Surrogate-model predictions

Formula  Functional  Remark  Separation work [J/m2]
tetragonal CuGaSe<sub>2</sub>(110) with a tetragonal Hf<sub>2</sub>Si(101) overlayer  ML-r2SCAN+rVV10  this method failed a lab check: work of separation  1.89
R-3m PdCoO2(01-15) on P63/mcm Hf5Al3N(0001)  ML-r2SCAN+rVV10  -  4.34
orthorhombic RuP<sub>2</sub>(001) with a hexagonal MoSe<sub>2</sub>(0001) overlayer  ML-r2SCAN+rVV10  -  0.85
cubic BaO(100) with a cubic AlP(100) overlayer  ML-r2SCAN+rVV10  -  1.66
Pm-3m CsHgF3(110) on I-42d CuGaS2(110)  ML-r2SCAN+rVV10  -  0.92
cubic KCl(100) with a tetragonal AgAlSe<sub>2</sub>(101) overlayer  ML-r2SCAN+rVV10  -  0.38
rhombohedral TlBiS<sub>2</sub>(0001) with an enargite Cu<sub>3</sub>AsS<sub>4</sub>(010) overlayer  ML-r2SCAN+rVV10  -  0.27
P4/mmm CuAu(110) on F-43m ThNiSn(110)  ML-r2SCAN+rVV10  this method failed a lab check: work of separation  2.57
L21 Co<sub>2</sub>FeAl(100) with an orthorhombic TiGe<sub>2</sub>(111) overlayer  ML-r2SCAN+rVV10  -  3.58
P4/mmm CuAu(001) on Fm-3m HfN(100)  ML-r2SCAN+rVV10  -  2.48
tetragonal HgCdTe<sub>2</sub>(001) [zincblende (100)] with a L10 MnPt(001) overlayer  ML-r2SCAN+rVV10  this method failed a lab check: work of separation  1.46
δ-UO<sub>3</sub>(100) with an orthorhombic BaTiO<sub>3</sub>(010) overlayer  ML-r2SCAN+rVV10  -  1.59